Estimates, from a fitted model

For each compound: ML-estimated thermal conductivity λ [W/(m K)]; ML-estimated average volume per atom [Å³ per atom]; ML-estimated Debye characteristic temperature [K]
BaAg2SiSe4 [I222, no. 23]: 0.48, 25.9, 176
Ni0.52Cu1.48MnSb: 18, 14.86, 227
Ca3Ir2O7: 4.8, 12.19, 388
NiPdSb: 25, 15.63, 262
Tl3VPtS6: 0.64, 24.3, 155
FeNb4O8: 2.5, 11.58, 496
AlTm3S6: 1.8, 22.0, 291
CdCu10P3 [P-3m1, no. 164]: 19, 13.18, 279